Machine-learning estimates, not calculations

ML-r2SCAN+rVV10 predicts that LuPd (110) covered by Ni3Ge (100) has a work of separation of 4.17 J/m².
ML-r2SCAN+rVV10 predicts that GaAs (111)A covered by TiB2 (0001) (remark: this method failed a lab check: work of separation) has a work of separation of 3.37 J/m².
ML-r2SCAN+rVV10 gives Hf(0001) on PbO(001) (litharge structure) (remark: this method failed a lab check: a work of adhesion's change between two substrates) a work of separation of 0.88 J/m².
ML-r2SCAN+rVV10 gives Pt2Si3 (0001) covered by SiTe2 (0001) a work of separation of 1.97 J/m².
ML-r2SCAN+rVV10 gives Au (110) covered by Nb6C5 (021) a work of separation of 2.76 J/m².
ML-r2SCAN+rVV10 gives ScAl3 (111) covered by TaN (11-20) (P-6m2) a work of separation of 3.44 J/m².
ML-r2SCAN+rVV10 predicts that I-42m Cu2HgSiTe4(110) on F-43m LiAlSi(110) has a work of separation of 0.91 J/m².
ML-r2SCAN+rVV10 gives Im-3m Li(100) on Fd-3m LaPt2(100) a work of separation of 2.12 J/m².
ML-r2SCAN+rVV10 predicts that Nb4N5 (100) covered by cubic TaN (100) has a work of separation of 2.51 J/m².
ML-r2SCAN+rVV10 gives Ca3GeO (121) covered by KO (010) a work of separation of 0.73 J/m².
ML-r2SCAN+rVV10 predicts that cubic HfO2 (111) covered by InSe (0001) (P6_3/mmc) has a work of separation of 0.26 J/m².
ML-r2SCAN+rVV10 gives NdPdBi (110) covered by VTc (100) (remark: this method failed a lab check: work of separation) a work of separation of 2.86 J/m².
ML-r2SCAN+rVV10 gives FePt (001) covered by TaAs (103) a work of separation of 3.65 J/m².
ML-r2SCAN+rVV10 predicts that P3121 BaZnO2(10-12) on P42/ncm AuBr(001) has a work of separation of 0.38 J/m².
ML-r2SCAN+rVV10 predicts that Pnma YCuS2(100) on P63/mmc LaSeF(10-10) has a work of separation of 0.65 J/m².
ML-r2SCAN+rVV10 predicts that SrAgP (10-10) covered by Rh2P (110) (remark: this method failed a lab check: work of separation) has a work of separation of 1.55 J/m².
ML-r2SCAN+rVV10 gives Ag (001) deposited on Mo-ended Mo3Si (001) (remark: this method has passed no lab check, and failed one on pairs that react) a work of separation of 2.41 J/m².
ML-r2SCAN+rVV10 predicts that Sn (100) deposited on BaO (110) (remark: this method failed a lab check: a work of adhesion's change between two substrates) has a work of separation of 1.02 J/m².
ML-r2SCAN+rVV10 gives CuInS2 (110) covered by Cu (110) (remark: this method failed a lab check: work of separation) a work of separation of 1.53 J/m².
ML-r2SCAN+rVV10 predicts that CuZn (110) deposited on TeO2 (101) (remark: this method failed a lab check: a work of adhesion's change between two substrates) has a work of separation of 0.72 J/m².
ML-r2SCAN+rVV10 predicts that orthorhombic perovskite BaTiO3 (100) covered by AgGaSe2 (101) has a work of separation of 0.45 J/m².
ML-r2SCAN+rVV10 gives CsBr (110) covered by Ba2ZrO4 (110) a work of separation of 0.41 J/m².
ML-r2SCAN+rVV10 gives Rb2TeCl6 (111) covered by Sc2Si2O7 (010) a work of separation of 0.64 J/m².
ML-r2SCAN+rVV10 gives RbSmS2 (0001) covered by NbGe2 (0001) (remark: this method failed a lab check: work of separation) a work of separation of 0.3 J/m².
ML-r2SCAN+rVV10 predicts that Cu2ZnGeSe4 (101) covered by trigonal La2O3 (0001) has a work of separation of 0.83 J/m².
ML-r2SCAN+rVV10 gives TlInSe2 (100) covered by Ga2Te5 (100) a work of separation of 0.52 J/m².
ML-r2SCAN+rVV10 predicts that Pb2ZrTiO6 (110) [perovskite (100)] covered by LaCuO3 (11-20) (remark: this method failed a lab check: work of separation) has a work of separation of 1.7 J/m².
ML-r2SCAN+rVV10 gives ZnWO4 (110) covered by TiB2 (10-11) (remark: this method failed a lab check: work of separation) a work of separation of 1.95 J/m².
ML-r2SCAN+rVV10 predicts that Pm-3m ErMg(100) on P63/mmc Ru(10-10) has a work of separation of 4.1 J/m².
ML-r2SCAN+rVV10 predicts that Cu (111) covered by BaNb4O6 (001) has a work of separation of 1.49 J/m².
ML-r2SCAN+rVV10 predicts that monoclinic ZrO2 (110) covered by Ti2AlN (0001) (remark: this method failed a lab check: work of separation) has a work of separation of 2.36 J/m².
ML-r2SCAN+rVV10 gives Ag (111) covered by hexagonal Co (10-11) a work of separation of 2.61 J/m².